Output of a DFT surrogate for possibly hypothetical materials:

With ML-r2SCAN with HSE06 band edges, we obtain for an Au3In/Ge (111) Schottky contact (remark: this method failed a lab check) an n-SBH of 0.7 eV. With ML-r2SCAN+rVV10, we obtain for amorphous Zn19.8Ge9.9In8.3Sn3.3O58.7 (remark: a learned potential made the glass) a per-atom formation energy of -1.7 eV per atom.